Surrogate-model predictions

ML-predicted r²SCAN+rVV10 run on VRh₃(100) on top of SrTl(100) finished: work of separation per unit area = 2.95 J/m²